Estimates, from a fitted model

# ML-estimated bandgap [eV]; ML-estimated thermal conductivity [W m⁻¹ K⁻¹]
Zn0.87Hg0.13Se (zinc mercury selenide) [I-42m] 1.82 2.34
Zn0.6Cu0.4O (zinc copper oxide) 2.14 5.5
Cs2WF6 2.42 1.39
KGd0.04Y0.96Te2 (potassium gadolinium yttrium telluride) 2.38 1.86
K3HoNbH3O7 4.38 1.08
GeAsTe 0.89 2.13
Bi1.69Sb0.31Te3 0.15 1.20
Cs2AgBi0.2Sb0.8Br6 2.14 0.358